Crystal; Space group; System; Theory; Remark; Result
GaN–amorphous Si0.9Nb0.1O2.05 interface; -; -; ML-r2SCAN with hybrid band edges; "a learned potential made the glass; this method failed a lab check"; conduction band offset (Si0.9Nb0.1O2.05 relative to GaN) 2.9 eV
O16H10MnN6S2; P-1; -; ML-r2SCAN+rVV10; -; conduction-band effective mass 13 m_e
triclinic MgTiGe3O9; P-1; -; ML-r²SCAN; -; effective mass of holes 2.5 m_e
KRb3Mg3SiTe4S3; I-4; -; ML-HSE06; -; ΔE_f -1.2 eV/atom
hexagonal CrSi2(10-10) deposited on rhombohedral KTbS2(0001), fit 2; -; -; ML-r2SCAN+rVV10 with HSE06 band edges; 4f levels left out; valence band lineup (CrSi2 measured from KTbS2) 0.4 eV
hexagonal HfAs(0001); P63/mmc; -; ML-r²SCAN; -; work function Φ 5.0 eV
TiN(110)/PbI2 monolayer contact; -; -; ML-r2SCAN+rVV10 with HSE06 band edges; this method failed a lab check; electron Schottky barrier 0.6 eV
LaRhAs; P63/mmc; (10-10) surface; ML-r²SCAN; -; γ_surf 1.3 J/m^2